Surrogate-model predictions

Crystal; Space group; Case; Theory; Remark; Result
La2O3; -; substitutional As on the La sublattice diffusing with a La vacancy in the -1 charge state, hexagonal; surrogate HSE06; -; long-range migration barrier 2.15 eV
zinc-blende ZnTe; -; V_Te-V_Zn pair; ML-predicted HSE06; -; pair binding energy for a Fermi level at mid-gap 1.6 eV
ZrO2; P21/c; Te migration by the interstitial mechanism, monoclinic, charge +4; surrogate r2SCAN; -; rate-limiting migration barrier 2.64 eV
bixbyite In2O3; Ia-3; O vacancy next to an extra, interstitial F atom; ML-predicted HSE06; -; defect-pair binding energy for v_O(+2) + F_i(0) → v_O–F_i(+2) 0.67 eV
bixbyite Y2O3; -; O interstitial beside C substituting for O; surrogate HSE06; shallow levels aren't counted; ε(-1/-2) referenced to the valence band edge 4.23 eV
w-AlN; -; complex of an Ag_Al substitution and Ga on the Al site; surrogate HSE06; -; binding energy at E_F = the conduction band's bottom -0.03 eV
monoclinic HfO2; P21/c; Mo occupying one Hf site in the first coordination shell of Ba at a site normally held by Hf; surrogate HSE06; -; binding energy (positive if they attract) (Ba_Hf(+1) + Mo_Hf(+2) → Ba_Hf–Mo_Hf(+3)) -0.44 eV
wurtzite GaN; P63mc; nearest-neighbour configuration of Ge at a site normally held by Ga and Zn at a site normally held by Ga; estimated HSE06; -; neutral complex dissociation energy 3.38 eV
LaAlO3; R-3c; +1 state of interstitial Ga, rhombohedral; ML-estimated r2SCAN; -; migration barrier 1.08 eV
bulk 2H-MoS2; -; Cu at an interstitial site adjacent to the Se_S substitutional defect; surrogate HSE06; -; binding energy (positive if they attract) (between neutral defects) 0 eV
Hf0.5Zr0.5O2 in hafnia's polar orthorhombic form, with Hf and Zr in alternate (001) planes; -; Sc on Hf's site next to W on Hf's site; ML-estimated HSE06; -; binding energy (positive if they attract) (Sc_Hf(0) + W_Hf(+2) → Sc_Hf–W_Hf(+2)) 0.15 eV
rutile GeO2; P42/mnm; extra, interstitial manganese atom beside a Si_Ge substitution; ML-HSE06; shallow levels aren't counted; transition level below conduction band (+1/0) 0.49 eV